Rough figures, taken from calculations and perturbed at random

Task: estimate the approximate DFT-HSE06 result for titanium on the hafnium site neighboring an interstitial nitrogen atom in monoclinic HfO2 [P2_1/c, no. 14] (remark: a lower state of Ti_Hf–N_i(-4) may be missing; Ti_Hf–N_i can rearrange into a lower defect; N_i(-3) can rearrange into a lower defect; the host may rearrange around N_i(-3); N_i can rearrange into a lower defect).
Answer: binding energy (positive if they attract) (Fermi level at the conduction band's bottom) -0.74 eV

Task: estimate the approximate DFT-HSE06 result for Al on Si's site next to Ge on Si's site in 4H-SiC [P63mc].
Answer: binding energy (positive if they attract) (Al_Si(0) + Ge_Si(0) → Al_Si–Ge_Si(0)) 0 eV